A fitted model's guesses for known or invented materials (not first-principles results)

a triclinic C12H13N7O3(100) slab (P-1) (from the bulk band edges) was studied in ML-r2SCAN+rVV10, where its E_vac − E_VBM equals 5.68 eV.

Within ML-r²SCAN, a tetragonal SiB4C(112) slab (I422) (from the bulk band edges) is found to have an E_vac − E_VBM of 5.58 eV.

Within ML-HSE06, a tetragonal Bi2ZnC6(201) slab (P42/mnm) (from the bulk band edges) is found to have an E_vac − E_VBM of 4.96 eV.

Within ML-r2SCAN+U+rVV10, a monoclinic Mn(BF4)2(110) slab (C2/m) (from the bulk band edges) is found to have an E_vac − E_VBM of 9.17 eV.

The (011) surface of SrCo2O3 (Immm) (from the bulk band edges) was studied in ML-HSE06, where its E_vac − E_VBM equals 3.26 eV.

Within ML-r²SCAN, a monoclinic C4H8BNaO4(100) slab (C2/c) (from the bulk band edges) is found to have an E_vac − E_VBM of 5.63 eV.

Within ML-r²SCAN, a triclinic Zn2SnGeAs4(100) slab (P-1) (from the bulk band edges) is found to have an E_vac − E_VBM of 4.95 eV.

The (100) surface of Na2CuAs (Cmcm) (from the bulk band edges) was studied in ML-r²SCAN, where its E_vac − E_VBM equals 2.36 eV.

The (110) surface of Fr6NaYbH18Ir3 (F-43m) (from the bulk band edges) was studied in ML-r²SCAN, where its E_vac − E_VBM equals 2.66 eV.

a tetragonal Bi2O2Se(101) slab (I4/mmm) (from the bulk band edges) was studied in ML-r²SCAN, where its E_vac − E_VBM equals 4.39 eV.

The (100) surface of La3CuO6 (P2/m) (from the bulk band edges) was studied in ML-r²SCAN, where its E_vac − E_VBM equals 5.06 eV.

The (100) surface of CrBr2 (Pnnm) (from the bulk band edges) was studied in ML-r2SCAN+U, where its E_vac − E_VBM equals 6.19 eV.

a triclinic Yb8TaNb7O32(01-2) slab (P-1) (from the bulk band edges) was studied in ML-r²SCAN, where its E_vac − E_VBM equals 7.00 eV.

Within ML-HSE06, the (001) surface of Ba4(CN2)N2 (Pnma) (from the bulk band edges) is found to have an E_vac − E_VBM of 1.93 eV.

The (001) surface of MgSe2 (Pnnm) (from the bulk band edges) was studied in ML-HSE06, where its E_vac − E_VBM equals 5.91 eV.

a monoclinic CdLa2WO6(110) slab (P21/c) (from the bulk band edges) was studied in ML-HSE06, where its E_vac − E_VBM equals 3.60 eV.

Within ML-HSE06, a hexagonal Sr3AsN(10-10) slab (P63/mmc) (from the bulk band edges) is found to have an E_vac − E_VBM of 3.33 eV.

Within ML-HSE06, a monoclinic Bi2S4O11(001) slab (C2/c) (from the bulk band edges) is found to have an E_vac − E_VBM of 7.28 eV.

Within ML-r²SCAN, an orthorhombic SrB4O7(110) slab (Cmcm) (from the bulk band edges) is found to have an E_vac − E_VBM of 6.66 eV.

a monoclinic Ba2GeTe2S2(001) slab (P21/m) (from the bulk band edges) was studied in ML-r2SCAN+rVV10, where its E_vac − E_VBM equals 3.61 eV.

Within ML-HSE06, an orthorhombic Rb2CuTaS4(001) slab (Fddd) (from the bulk band edges) is found to have an E_vac − E_VBM of 5.16 eV.

Within ML-HSE06, a rhombohedral CdGeO3(0001) slab (R-3) (from the bulk band edges) is found to have an E_vac − E_VBM of 6.52 eV.

Within ML-r2SCAN+U, a triclinic Cu3B2O6(121) slab (P-1) (from the bulk band edges) is found to have an E_vac − E_VBM of 6.26 eV.

Within ML-HSE06, a triclinic SiBi6SeO13(12-2) slab (P-1) (from the bulk band edges) is found to have an E_vac − E_VBM of 6.19 eV.

Within ML-HSE06, an orthorhombic CuGaS2(102) slab (Pnma) (from the bulk band edges) is found to have an E_vac − E_VBM of 5.87 eV.

Within ML-HSE06, the (20-1) surface of InTaO3 (C2/m) (from the bulk band edges) is found to have an E_vac − E_VBM of 5.52 eV.

a triclinic MgZnSn3O8(001) slab (P-1) (from the bulk band edges) was studied in ML-r²SCAN, where its E_vac − E_VBM equals 7.26 eV.

a trigonal Lu2O3(0001) slab (P-3m1) (from the bulk band edges) was studied in ML-HSE06, where its E_vac − E_VBM equals 7.27 eV.

a rhombohedral CaSnSe3(0001) slab (R-3) (from the bulk band edges) was studied in ML-r²SCAN, where its E_vac − E_VBM equals 6.55 eV.

a rhombohedral RbIrF6(11-20) slab (R-3) (from the bulk band edges) was studied in ML-HSE06, where its E_vac − E_VBM equals 8.62 eV.

The (111) surface of WAs2O7 (P1) (from the bulk band edges) was studied in ML-r2SCAN+U, where its E_vac − E_VBM equals 8.44 eV.

a tetragonal NaPdVO4(111) slab (P4122) (from the bulk band edges) was studied in ML-r²SCAN, where its E_vac − E_VBM equals 5.37 eV.